Estimated by a model fitted to DFT

Task: estimate the estimated r2SCAN+rVV10 result for BaAgP(0001) (P63/mmc) on MgTe(10-10) (P63mc).
Answer: interface separation energy 1 J/m2